{"compound": "cubic cobalt aluminate (110)/rhombohedral NaInS2(10-14) interface", "method": "ML-r²SCAN+rVV10 with HSE06 band edges", "valence band discontinuity ΔE_v (positive if higher in CoAl2O4) [eV]": -0.34}
{"compound": "orthorhombic distrontium germanide (010)/B1 lutetium nitride (100) interface", "method": "ML-r²SCAN+rVV10 with HSE06 band edges", "valence band discontinuity ΔE_v (positive if higher in Sr2Ge) [eV]": 1.00}
{"compound": "P21/m TiS3(001) on 4H SiC(10-10)", "method": "ML-r²SCAN+rVV10 with HSE06 band edges", "valence band discontinuity ΔE_v (positive if higher in TiS3) [eV]": 0.88}
{"compound": "cubic silicon(100)/orthorhombic barium iodide (100) interface", "method": "ML-r²SCAN+rVV10 with HSE06 band edges", "valence band discontinuity ΔE_v (positive if higher in Si) [eV]": 1.94}
{"compound": "P-3m1 Cs2PtC2(10-10) on F-43m ZnTe(110)", "method": "ML-r²SCAN+rVV10 with HSE06 band edges", "valence band discontinuity ΔE_v (positive if higher in Cs2PtC2) [eV]": 2.17}
{"compound": "monoclinic strontium dialuminate (110)/cubic K2Pt(110) interface, coincidence cell 2", "method": "ML-r²SCAN+rVV10 with HSE06 band edges", "valence band discontinuity ΔE_v (positive if higher in SrAl4O7) [eV]": -2.69}
{"compound": "cubic cobalt(II,III) oxide (100)/cubic strontium oxide (100) interface", "method": "ML-r²SCAN+rVV10 with HSE06 band edges", "valence band discontinuity ΔE_v (positive if higher in Co3O4) [eV]": -0.49}
{"compound": "Pnma Sr3SiO(100) on F-43m GaN(110)", "method": "ML-r²SCAN+rVV10 with HSE06 band edges", "valence band discontinuity ΔE_v (positive if higher in Sr3SiO) [eV]": 2.35}
{"compound": "tetragonal Sr4P2O(001)/cubic strontium selenide (100) interface", "method": "ML-r²SCAN+rVV10 with HSE06 band edges", "valence band discontinuity ΔE_v (positive if higher in Sr4P2O) [eV]": 0.99}
{"compound": "orthorhombic calcium zirconate (001)/tetragonal tribarium silicate (112) interface", "method": "ML-r²SCAN+rVV10 with HSE06 band edges", "valence band discontinuity ΔE_v (positive if higher in CaZrO3) [eV]": -1.99}
{"compound": "cubic yttrium oxide (110)/cubic LuNiSb(100) interface", "method": "ML-r²SCAN+rVV10 with HSE06 band edges", "valence band discontinuity ΔE_v (positive if higher in Y2O3) [eV]": -4.08}
{"compound": "trigonal silica(01-11)/monoclinic tantalum oxynitride (11-1) interface", "method": "ML-r²SCAN+rVV10 with HSE06 band edges", "valence band discontinuity ΔE_v (positive if higher in SiO2) [eV]": -1.87}
{"compound": "tetragonal bismuth oxyselenide (101)/hexagonal tungsten diselenide (0001) interface", "method": "ML-r²SCAN+rVV10 with HSE06 band edges", "valence band discontinuity ΔE_v (positive if higher in Bi2O2Se) [eV]": 0.26}
{"compound": "cubic perovskite strontium manganite (111)/cubic silicon(100) interface", "method": "ML-r²SCAN+rVV10 with HSE06 band edges", "valence band discontinuity ΔE_v (positive if higher in SrMnO3) [eV]": -1.34}
{"compound": "trigonal magnesium iodide (0001)/cubic sodium sulfide (111) interface", "method": "ML-r²SCAN+rVV10 with HSE06 band edges", "valence band discontinuity ΔE_v (positive if higher in MgI2) [eV]": -2.03}
{"compound": "Pm-3m KMgF3(100) on P41212 TeO2(100)", "method": "ML-r²SCAN+rVV10 with HSE06 band edges", "valence band discontinuity ΔE_v (positive if higher in KMgF3) [eV]": -2.39}
{"compound": "P-3m1 CaMg2As2(0001) on Pnma CaZrO3(010)", "method": "ML-r²SCAN+rVV10 with HSE06 band edges", "valence band discontinuity ΔE_v (positive if higher in CaMg2As2) [eV]": 3.52}
{"compound": "cubic magnesium aluminate (100)/tetragonal tin dioxide (110) interface", "method": "ML-r²SCAN+rVV10 with HSE06 band edges", "valence band discontinuity ΔE_v (positive if higher in MgAl2O4) [eV]": -0.33}
{"compound": "Fm-3m YN(100) on R-3m RbLuS2(0001)", "method": "ML-r²SCAN+rVV10 with HSE06 band edges", "valence band discontinuity ΔE_v (positive if higher in YN) [eV]": -0.96}
{"compound": "P42/mnm NiF2(101) on I-42m Cu2HgGeS4(001)", "method": "ML-r²SCAN+rVV10 with HSE06 band edges", "valence band discontinuity ΔE_v (positive if higher in NiF2) [eV]": -3.00}
{"compound": "I4/mmm Ca4P2O(110) on I4/mmm XeF2(101)", "method": "ML-r²SCAN+rVV10 with HSE06 band edges", "valence band discontinuity ΔE_v (positive if higher in Ca4P2O) [eV]": 2.60}
{"compound": "Pnma LaYO3(100) on P42/mnm ZnF2(101)", "method": "ML-r²SCAN+rVV10 with HSE06 band edges", "valence band discontinuity ΔE_v (positive if higher in LaYO3) [eV]": 1.79}
{"compound": "I4/mmm Ca4Sb2O(001) on R3m InSe(0001)", "method": "ML-r²SCAN+rVV10 with HSE06 band edges", "valence band discontinuity ΔE_v (positive if higher in Ca4Sb2O) [eV]": 1.43}
{"compound": "cubic gallium nitride (110)/cubic ErNiSb(110) interface", "method": "ML-r²SCAN+rVV10 with HSE06 band edges", "remark": "4f levels left out", "valence band discontinuity ΔE_v (positive if higher in GaN) [eV]": -2.07}